# Neural-network predictions for materials that may not exist (not calculations)

ML-DFT (r2SCAN) predicts that Pd2Nb4Cr5 in C2/m has a Fermi-level density of states of 0.67 per eV per atom.

ML-DFT (r2SCAN) gives CuHfAcAs3 in P21/m a visible transmittance T_vis at a film thickness of 10 nm of 34.0 %.